Surrogate-model predictions

Calculations on P63/mmc WB2(0001) on Pnma Co2Si(100) with estimated r2SCAN+rVV10 yield a W_sep of 5.5 J/m^2.
With estimated r2SCAN+rVV10, we obtain for NbO (100) deposited on YB2 (11-20) a W_sep of 3.1 J/m^2.
With estimated r2SCAN+rVV10, we obtain for AlGaN2 (110) [wurtzite (10-10)] deposited on ZnGeN2 (100) a W_sep of 4.1 J/m^2.
With estimated r2SCAN+rVV10, we obtain for P63/mmc Co(0001) on R-3m BaTiF6(01-12) (remark: this method failed a lab check: work of separation) a W_sep of 0.4 J/m^2.